Estimated by a model fitted to DFT

Q: What does estimated r2SCAN+rVV10 give for a film of Fe(110) [Im-3m] on RbSmO2(10-14) [R-3m] (remark: this method failed a lab check: work of separation)?
A: The work of interfacial separation is 1 J/m².

Q: What does estimated r2SCAN+rVV10 give for P63/mcm Nb5N6(10-12) on Pmmn Cu3Al(100)?
A: The work of interfacial separation is 2 J/m².

Q: What does estimated r2SCAN+rVV10 give for a film of Ta2GaC(0001) [P63/mmc] on Li2Se(110) [Fm-3m] (remark: this method failed a lab check: work of separation)?
A: The work of interfacial separation is 1.5 J/m².

Q: What does estimated r2SCAN+rVV10 give for CoAl(110) on MgB2(10−11) (aluminium diboride structure) (remark: this method has passed no lab check, and failed one on pairs that react)?
A: The work of separation (WoS) is 3.3 J/m².